Task: estimate the ML-DFT-r2SCAN result for Y5Mg4Zn2Ga2 [I4/m].
Answer: reflectivity at 550 nm 56.9 %

Q: What does ML-r2SCAN+rVV10 and r2SCAN give for AgCd₂AlTe₄ [I-42m, tetragonal]?
A: The magnitude of the hydrostatic piezoelectric coefficient d_h is 0.00 pC/N.

Q: What does ML-DFT-r2SCAN give for Zn₃Ag₉Pd₁₆Au₄ [I4/mmm, tetragonal]?
A: The second-order elastic constant C66 is 38.6 GPa.

Task: estimate the ML-DFT-r2SCAN result for Zr₂TiIr₂ [Immm, orthorhombic].
Answer: second-order elastic constant C13 139 GPa

Task: estimate the ML-DFT-r2SCAN result for La4Co2Ag3Pd [C2/c].
Answer: longitudinal sound velocity 3.24 km s⁻¹

Task: estimate the ML-DFT-r2SCAN result for Na4Ca2Ti3Si4S18 [C2/m].
Answer: birefringence 0.407

Q: What does ML-DFT-r2SCAN give for TiScB₂ [I-4m2, tetragonal]?
A: The mean sound speed is 6.40 km s⁻¹.

Q: What does ML-DFT-r2SCAN give for CaLa₂Ag₂Zn₇ [R-3m, rhombohedral]?
A: The ρλ along the worst axis is 18.0 ×10⁻¹⁶ Ω m².